Estimated by a model fitted to DFT

ML-estimated HSE06 gives Be replacing a Ge atom next to a Nb_Ge substitution in quartz-type GeO2 (remark: shallow levels aren't counted) a +1/0 level, VBM-referenced of 1.68 eV. ML-predicted HSE06 predicts that Y on Ga's site next to interstitial N in wurtzite GaN (P63mc) (remark: shallow levels aren't counted) has a thermodynamic charge transition level (+1/0) from the valence band of 1.71 eV. ML-HSE06 predicts that the O_As substitutional defect with Cu at an interstitial site as its nearest neighbour in zinc-blende BAs (remark: shallow levels aren't counted) has a transition level above valence band (+1/0) of 0.43 eV. ML-predicted HSE06 predicts that a B atom occupying a Ca site next to Ge in place of one Ca atom in fluorite CaF2 (remark: shallow levels aren't counted) has a transition level above valence band (+1/-1) of 6.97 eV. surrogate HSE06 gives the Al-on-Ga substitution adjacent to one P atom in place of a host Ga atom in zinc-blende GaAs (remark: shallow levels aren't counted) a transition level above valence band (+1/0) of 0.82 eV. ML-predicted HSE predicts that a vanadium interstitial paired with a Fe interstitial in α-Al2O3 (R-3c) (remark: shallow levels aren't counted) has a (2+/+) double donor level above the valence band of 4.42 eV. estimated HSE06 gives a complex of a vacant O site and interstitial N in alpha-quartz SiO2 (P3221) (remark: shallow levels aren't counted) a +2/+1 level relative to the VBM of 0.45 eV. ML-predicted HSE06 predicts that substitutional Se on the O sublattice beside Hf at an In site in crystalline InGaZnO4, with Ga and Zn ordered in rows (remark: shallow levels aren't counted) has a +3/+1 level, VBM-referenced of 0.61 eV.